Machine-learning estimates for real and hypothetical materials (not simulated directly).

Calculations on LaGaO3/CaTiO3 on CaTiO3(001) with an ML model of a dielectric-dependent hybrid + SOC (remark: this method failed a lab check) yield a hole barrier from the first layer into the second of -0.12 eV.
Calculations on the lead metastannate–KTa₀.₇₅Nb₀.₂₅O₃ heterointerface, (001) orientation, at the in-plane lattice constant of CaSnO₃ with an ML model of a dielectric-dependent hybrid + SOC (remark: this method failed a lab check) yield a hole barrier from the first layer into the second of 0.68 eV.
With an ML model of a dielectric-dependent hybrid + SOC, we obtain for the β-Ga₂O₃–β-Al₁.₅In₀.₅O₃ heterointerface, (2̄01) orientation, at the in-plane lattice constant of β-Al₁.₂₅Ga₀.₇₅O₃ (remark: this method failed a lab check) a hole barrier from the first layer into the second of -0.02 eV.
With an ML model of a dielectric-dependent hybrid + SOC, we obtain for YInO3/PbZrO3 on LaScO3(001) (remark: this method failed a lab check) a hole barrier from the first layer into the second of -0.64 eV.
With an ML model of a dielectric-dependent hybrid + SOC, we obtain for the β-Al₀.₇₅In₀.₅Ga₀.₇₅O₃–β-Al₀.₅Ga₁.₅O₃ heterointerface, (2̄01) orientation, at the in-plane lattice constant of β-Al₁.₅In₀.₅O₃ (remark: this method failed a lab check) a hole barrier from the first layer into the second of 0.30 eV.
Calculations on the β-Al₀.₅In₀.₅GaO₃–β-Al₀.₂₅In₀.₅Ga₁.₂₅O₃ heterointerface, (2̄01) orientation, at the in-plane lattice constant of β-Al₁.₂₅In₀.₂₅Ga₀.₅O₃ with an ML model of a dielectric-dependent hybrid + SOC (remark: this method failed a lab check) yield a hole barrier from the first layer into the second of 0.03 eV.
Calculations on the Sr₀.₅Pb₀.₅Hf₀.₇₅Sn₀.₂₅O₃–barium zirconate heterointerface, (001) orientation, at the in-plane lattice constant of LaInO₃ with an ML model of a dielectric-dependent hybrid + SOC (remark: this method failed a lab check) yield a hole barrier from the first layer into the second of 0.97 eV.
Calculations on the lead titanate–La₀.₅Bi₀.₅Al₀.₂₅Lu₀.₇₅O₃ heterointerface, (001) orientation, at the in-plane lattice constant of SrTiO₃ with an ML model of a dielectric-dependent hybrid + SOC (remark: this method failed a lab check) yield a hole barrier from the first layer into the second of 0.11 eV.
Calculations on β-In0.25Ga1.75O3/β-Al0.75Ga1.25O3 on β-Al1.25In0.25Ga0.5O3(010) with an ML model of a dielectric-dependent hybrid + SOC (remark: this method failed a lab check) yield a hole barrier from the first layer into the second of -0.03 eV.
Calculations on the PbZr₀.₂₅Ti₀.₇₅O₃–potassium niobate heterointerface, (001) orientation, at the in-plane lattice constant of KTa₀.₂₅Nb₀.₇₅O₃ with an ML model of a dielectric-dependent hybrid + SOC (remark: this method failed a lab check) yield a hole barrier from the first layer into the second of 0.84 eV.
Calculations on the bismuth scandate–bismuth indate heterointerface, (001) orientation, at the in-plane lattice constant of SrSn₀.₅Ti₀.₅O₃ with an ML model of a dielectric-dependent hybrid + SOC (remark: this method failed a lab check) yield a hole barrier from the first layer into the second of -0.05 eV.
With an ML model of a dielectric-dependent hybrid + SOC, we obtain for the SrHf₀.₇₅Ge₀.₂₅O₃–calcium stannate heterointerface, (001) orientation, at the in-plane lattice constant of K₀.₅Ag₀.₅TaO₃ (remark: this method failed a lab check) a hole barrier from the first layer into the second of 0.36 eV.
With an ML model of a dielectric-dependent hybrid + SOC, we obtain for the SrSn₀.₂₅Ti₀.₇₅O₃–Ba₀.₅Pb₀.₅Zr₀.₇₅Ge₀.₂₅O₃ heterointerface, (001) orientation, at the in-plane lattice constant of CaZrO₃ (remark: this method failed a lab check) a hole barrier from the first layer into the second of -0.61 eV.
With an ML model of a dielectric-dependent hybrid + SOC, we obtain for the LaSc₀.₂₅In₀.₇₅O₃–KTa₀.₅Sb₀.₅O₃ heterointerface, (001) orientation, at the in-plane lattice constant of La₀.₅Bi₀.₅LuO₃ (remark: this method failed a lab check) a hole barrier from the first layer into the second of 0.30 eV.
With an ML model of a dielectric-dependent hybrid + SOC, we obtain for the β-Al₁.₅Ga₀.₅O₃–β-Al₀.₅In₀.₅GaO₃ heterointerface, (2̄01) orientation, at the in-plane lattice constant of β-Ga₂O₃ (remark: this method failed a lab check) a hole barrier from the first layer into the second of -0.75 eV.
With an ML model of a dielectric-dependent hybrid + SOC, we obtain for the KNb₀.₅Sb₀.₅O₃–lanthanum scandate heterointerface, (001) orientation, at the in-plane lattice constant of PbSnO₃ (remark: this method failed a lab check) a hole barrier from the first layer into the second of -0.15 eV.